ML estimates for materials that may not exist (not first-principles results)

Compound  Space group  Method  Remark  Result
Ir (111) on corundum-type Ga2O3 (01−12)  -  ML-r2SCAN+rVV10 with HSE06 band edges  -  φ_Bn 1.70 eV
copper indium aluminum selenide (CuInAl4Se8)  #5  ML-DFT-r2SCAN  -  ε_s 9.0
interface of GaAs with Al0.5Ga0.5P, coherently strained to (001)-oriented GaAs  -  ML-HSE06+SOC  this method failed a lab check  electron barrier from the first layer into the second layer -0.11 eV
ordered Hf0.5Zr0.5CoSb  #10  ML-DFT-HSE06  -  estimated electronic band gap 1.29 eV